LuNbO4 [I41/a], Ti on Nb's site, in the growth that favours it most; ML-r2SCAN with HSE06 band edges (remark: further charges may be stable); midgap formation energy: -0.50 eV
amorphous HfO2/crystalline W3Lu interface, interfacial oxygen 2 nm⁻²; ML-r2SCAN (remark: a learned potential made the glass); W_sep (unrelaxed): 3.78 J m⁻²
Fe(110) on LiTaO3(10−10) (lithium niobate structure); ML-r2SCAN+rVV10 (remark: this method failed a lab check); work of separation: 1.58 J m⁻²
La4YTi4N10 [I4mm], neutral N vacancy, μ_N at the N-rich limit; ML-r2SCAN; ΔE_f: 2.82 eV
HoRhTi2 [Cmcm], (111) surface plane; ML-r2SCAN; E_vac − E_F: 3.46 eV
Ba0.5Pb0.5TiO3/SrZrO3 on SrZr0.25Sn0.75O3(001); an ML model of a dielectric-dependent hybrid + spin-orbit coupling (remark: this method failed a lab check); band offset CBM(SrZrO3) − CBM(Ba0.5Pb0.5TiO3): 2.05 eV
V2Zn3CdAs6 [P21]; ML-HSEsol (remark: without LO-TO splitting); highest Γ-point phonon frequency: 328 cm^-1
Ba9Zr8SnO27 [P-31m], Ta on Zr's site; ML-r2SCAN with HSE06 band edges (remark: further charges may be stable); (+/0) thermodynamic transition level above the valence band edge: 4.45 eV
K2LaGaO4 [P-3m1]; ML-r2SCAN; hole effective mass: 4.0 m₀
Sr3USc2P6 [C2/m]; ML-rev-vdW-DF2; formation energy: -1.24 eV/atom
Rb2Cr2O7 [P21/c], O vacancy; ML-r2SCAN with HSE06 band edges (remark: further charges may be stable); (0/-) thermodynamic transition level above the valence band edge: 3.88 eV
germanium scandium oxynitride glass (Sc/(Ge+Sc) = 0.02, N/(N+O) = 0.12); ML-HSE06 (remark: a learned potential made the glass); predicted band gap including tail states: 3.88 eV
BaNi2Mn [R-3m], Ni_Mn–Mn_Ni double antisite, charge: 0; ML-r2SCAN; energy cost of swapping two nearby atoms: 0.38 eV
InGaP2(001) contacted by Zr2Rh; ML-r2SCAN; interfacial energy: -0.90 J m⁻²
YCrO4(OH) [P21/c]; ML-r2SCAN; hole effective mass: 4.3 m₀
Pd5B2(100) [C2/c] covered by Nb(100) [Im-3m]; ML-r2SCAN+rVV10 (remark: this method failed a lab check); work of separation: 4.30 J m⁻²
Al0.66B0.21Zr0.13O1.56 glass; ML-r2SCAN (remark: a learned potential made the glass); static dielectric constant ε_0: 9.2
Al0.82Hf0.14Nb0.04O1.61 glass; ML-r2SCAN+rVV10 (remark: a learned potential made the glass); E-modulus: 159 GPa
BAs(110) [F-43m] covered by In(110) [I4/mmm]; ML-r2SCAN+rVV10 (remark: this method failed a lab check); work of separation: 1.16 J m⁻²
interface between CuZn(110) and Zr-terminated SrZrO3(101); ML-r2SCAN+rVV10 with HSE06 band edges; n-type SBH: 2.10 eV
CaZrV2O8 [I-4m2], H interstitial defect; ML-r2SCAN with HSE06 band edges (remark: further charges may be stable); (+/0) thermodynamic transition level above the valence band edge: 3.19 eV
Al3MoO6 [R32]; ML-r2SCAN (remark: without LO-TO splitting); highest Γ-point phonon frequency: 790 cm^-1
AlGaN2(0001) contacted by ErS; ML-r2SCAN with HSE06 band edges (remark: this method failed a lab check; 4f levels left out); n-type SBH: 1.36 eV
SrCd(CN2)2 [R-3m]; ML-HSE06; predicted bandgap: 4.07 eV
CaRh4Sn6 [I-42m]; ML-r2SCAN; predicted bandgap: 0.00 eV
La23In(CN2)12 [Cm]; ML-r2SCAN; formation energy: -1.15 eV/atom
Mg4NiGa [C2/c]; ML-r2SCAN; Drude plasma frequency: 4.32 eV
Fe0.5B0.19Ga0.16Y0.15 glass; ML-r2SCAN (remark: a learned potential made the glass); mass per unit volume: 6.46 g/cm^3
Hf [P63/mmc], dilute Mg impurity; ML-r2SCAN; solution energy E_sol (elemental solute reference): 0.38 eV
interface between Rh(111) and N-terminated tungsten carbide-type TaN(10−12); ML-r2SCAN+rVV10 (remark: this method failed a lab check); work of separation: 2.77 J m⁻²
TlLiZn2As2S6 [I222], temperature: 300; ML-r2SCAN; κ_L (avg., isotopically pure, 300 K, r2SCAN-BTE): 0.60 W/(m·K)
NaMgF3(010) [Pnma] covered by CdS(11-20) [P63mc]; ML-r2SCAN+rVV10 (remark: this method failed a lab check); work of separation: 0.50 J m⁻²